tetragonal ZnBeSi2As4 [I-4], phosphorus-for-silicon substitution; ML-HSE06 (remark: further charges may be stable); charge-state transition level (+1/0) referenced to the VBM: 1.43 eV
interface between Co(0001) and polar orthorhombic hafnia-type HfO2(110); ML-r²SCAN+rVV10 with HSE06 band edges; Schottky barrier height for electrons: 2.76 eV
trigonal ScCaTlBr6 [P-31c]; ML-r²SCAN+rVV10; electron effective mass: 4.7 m_e
monoclinic Cr3Sr3Se8O4 [C2/c], (100) slab, from the bulk band edges; ML-r²SCAN; valence band maximum below the vacuum level: 5.27 eV